{"formula": "triclinic CrClSe4S", "sg": "P1", "case": "T/K = 300", "xc": "ML-r2SCAN+rVV10", "lattice thermal conductivity including grain-boundary scattering (100 nm grains) [W m⁻¹ K⁻¹]": 1.4}